A fitted model's guesses (not simulated directly):

According to ML-r²SCAN, the (30-31) surface of O5Nb2 (P6/mmm, #191) has a surface energy of 0.6 J/m2. According to ML-HSE06, intermetallic MnCo3Pt2 (Cmmm, #65) has an estimated band gap of 0.0 eV. At the ML model of a dielectric-dependent hybrid + SOC level, SrSn0.25Ti0.75O3/K0.5Na0.5Ta0.5Nb0.5O3 on BaZr0.5Sn0.5O3(001) (remark: this method failed a lab check) shows an electron barrier from the first layer into the second of -0.3 eV. At the ML-r²SCAN level, ordered Mg0.25Zn0.75 (Pm-3m, #221) shows an estimated band gap of 0.0 eV. At the ML-r2SCAN+rVV10 level, the FeSi-type rhodium silicide (001)/iridium(111) interface (remark: this method failed a lab check) shows a work of separation of 4.0 J/m². At the ML-r2SCAN+rVV10 level, C28H28CdCl2B8 (P-1, #2) shows a shear modulus of 7 GPa. According to ML-r2SCAN with HSE06 band edges, C(O) in BeO (beryllium oxide) (P42/mnm, #136) (remark: further charges may be stable) has a transition level above valence band (0/-1) of 4.4 eV. According to ML-r2SCAN, quasi-harmonic to first order, intermetallic Y3Pt4 (R-3, #148) has a mean linear thermal expansion at 300 K by r2SCAN of 11 10⁻⁶/K. According to ML-r²SCAN, the (100) surface of AgGaGeSe4 (I-4, #82) has a surface energy of 0.4 J/m2. According to ML-r2SCAN+rVV10 with HSE06 band edges, a film of vanadium phosphide (10-10) on lutetium tantalate (010) (remark: this method failed a lab check) has an electron barrier of 1.1 eV. According to ML-r²SCAN, the (100) surface of RbBaCeSbO6 (F-43m) has an ionization potential of 4.3 eV. At the ML-r²SCAN level, BaSr2IF5 (P4/nmm, #129) (calculated at 300 K) shows an isotopically pure lattice thermal conductivity of 1.7 W/(m K). At the ML model of the study of a defect (r2SCAN, against HSE06's band edges) level, Pd(i) in Sc2Se2S (C2/m, #12) (remark: further charges may be stable) shows a defect's formation energy in mid-gap, under the growth that favours it of 0.7 eV. According to ML-r2SCAN+U, BaCo3(CO3)4 (R3, #146) (remark: without LO-TO splitting) has a highest zone-center phonon of 1502 cm-1. According to ML-r2SCAN+rVV10, the (010) surface of Rb2WS4 (rubidium tungsten sulfide) (P-1, #2) (from the bulk band edges) has an ionization potential of 5.3 eV. According to ML-HSE06, intermetallic Rb5FeMo4 (I-4m2, #119) has an estimated band gap of 0.0 eV. At the ML-r²SCAN level, KCoMgH6 (potassium cobalt magnesium hydride) (P-1, #2) shows an electron effective mass of 1.2 m_e. At the ML-r²SCAN level, an IrGa contact on aluminum nitride (0001) shows an interface energy of 1.7 J/m². At the ML-r²SCAN level, intermetallic YIr2 (Fd-3m, #227) shows a resistivity at 300 K of 81 μΩ cm. According to ML-DD-RSH-CAM, H(i) in cubic Zn2Ti3O8 (remark: further charges may be stable) has a transition level above valence band (+1/0) of 4.7 eV. At the ML-r2SCAN+rVV10 level, Ta7WS20 (tantalum tungsten sulfide) (C2/m, #12) shows a formation energy of -1.0 eV/atom. According to ML-HSE06, amorphous Sb74Y26 oxynitride with 30% N (remark: a learned potential made the glass) has an estimated gap with tail states of 2.8 eV. At the ML-r2SCAN+rVV10 level, Fr3Ca2AmAgBr11 (I4/mcm, #140) shows an electron effective mass of 10 m_e. According to ML-r2SCAN+rVV10 with HSE06 band edges, a film of titanium carbide (100) on MgPSe3(0001) (remark: this method failed a lab check) has an electron barrier of 0.8 eV.